Compound	Space group	System	Theory	Remark	Result
bilayer TiSe2	-	-	ML-r2SCAN+rVV10	this method failed a lab check	work of separation W_sep 0.33 J/m^2
amorphous B₀.₈₈Al₀.₁₂O₁.₅	-	-	ML-r2SCAN+rVV10	a learned potential made the glass	E_form -2.6 eV atom⁻¹
Pt(111) coating on MoN(0001) (δ-MoN type)	-	-	ML-r2SCAN+rVV10	this method failed a lab check	W_sep 3.0 J/m^2
Cu₂TlO₂	C2/m, No. 12	-	ML-r2SCAN+U	-	bulk modulus K 39 GPa
K2PtSeS	Imm2	-	ML-r2SCAN+rVV10	-	hole eff. mass 1.4 m₀
BaZn₃(P₂O₇)₂	P2₁/c, No. 14	-	ML-HSE06	-	electronic contribution to the dielectric constant 2.8
amorphous ZrPOxNy (Zr:P = 54:46, O:N = 89:11)	-	-	ML-r2SCAN+rVV10	a learned potential made the glass	E_form -2.9 eV atom⁻¹
RbSn(HPO₄)F	P2₁/c, No. 14	-	ML-r2SCAN+rVV10	-	ΔHf -2.2 eV atom⁻¹
amorphous SiCaOxNy (Si:Ca = 64:36, O:N = 89:11)	-	-	ML-r2SCAN with HSE06's shift	a learned potential made the glass; this method failed a lab check	estimated Tauc optical gap 5.9 eV
SnAsSi₃	R3m, No. 160	-	ML-r2SCAN+rVV10	-	bulk modulus K 56 GPa
amorphous Ge₀.₃₉Si₀.₄Sb₀.₀₆S₀.₁₅	-	-	ML-r2SCAN with HSE06's shift	a learned potential made the glass; this method failed a lab check	estimated Tauc optical gap 0.8 eV
YNi₄ZnGa₂	R3̄m, No. 166	(101̄1) slab	ML-r2SCAN	-	electron work function 3.9 eV